# Learned estimates of DFT results

Formula & Symmetry & System & Method & Work function Φ [eV] \\
\hline
ThRu2Zn2 & Fddd & (010) surface & ML-DFT (r2SCAN) & 3.95 \\
CeHg3 & Cmcm & (130) surface & ML-DFT (r2SCAN) & 3.54 \\
Fe3Tc2C(10-10) & #194 & - & ML-DFT (r2SCAN) & 4.60 \\
Mg2Zn5Si & Pbam & (231) surface & ML-DFT (r2SCAN) & 4.04 \\
Sn3Ti7H2(001) & #65 & - & ML-DFT (r2SCAN) & 4.07 \\
CrTi2N3 & I4/mmm & (110) surface & ML-DFT (r2SCAN) & 3.15 \\
Ti7LaP8(10-10) & #194 & - & ML-r2SCAN+rVV10 & 4.21 \\
AlIr6Li5(20-1) & #10 & - & ML-DFT (r2SCAN) & 3.70 \\
ZnCo2Sc2(010) & #15 & - & ML-DFT (r2SCAN) & 3.68 \\
IrCa(221) & #221 & - & ML-DFT (r2SCAN) & 2.84 \\
AuNb5(131) & #65 & - & ML-DFT (r2SCAN) & 4.47 \\
RhMg(112) & #10 & - & ML-DFT (r2SCAN) & 4.22 \\
Sn2MgAs2(01-12) & #166 & - & ML-r2SCAN+rVV10 & 4.19 \\
Zr3Zn5 & P4/mmm & (100) surface & ML-DFT (r2SCAN) & 3.98 \\
ordered Hf0.5Ti0.5(210) & #221 & - & ML-DFT-PBEsol & 3.77 \\
RhZrGe(112) & #62 & - & ML-DFT (r2SCAN) & 4.29 \\